Output of a DFT surrogate for possibly hypothetical materials (not first-principles results)

K3VO3Se (space group P2_1/m), vanadium monovacancy
functional: ML-DD-RSH-CAM
remark: further charges may be stable
E(0/+1) - E_VBM: 3.7 eV

CuZnGaSe3 (space group Cm), Cr substituting for Ga
functional: ML-r²SCAN with HSE06 band edges
remark: further charges may be stable
E(0/+1) - E_VBM: 0.2 eV

As2S3 (space group P2_1/c), Ge substituting for As
functional: ML-HSE06
remark: further charges may be stable
E(0/+1) - E_VBM: 1.0 eV

SrSnO3 (space group Pnma), F on O's site
functional: ML-HSE06
remark: further charges may be stable
E(0/+1) - E_VBM: 3.6 eV

K2CO3 (space group C2/c), As substituting for O
functional: ML-r²SCAN with HSE06 band edges
remark: further charges may be stable
E(0/+1) - E_VBM: 1.7 eV

Hg4BeSe5 (space group I-4), F on Se's site
functional: ML-HSE06
remark: further charges may be stable
E(0/+1) - E_VBM: 0.6 eV

CaTa2O6 (space group C2/m), F substituting for O
functional: ML-r²SCAN with HSE06 band edges
remark: further charges may be stable
E(0/+1) - E_VBM: 4.7 eV

La2Y2Sn3O12 (space group C2), La monovacancy
functional: ML-HSE06
remark: further charges may be stable
E(0/+1) - E_VBM: 1.2 eV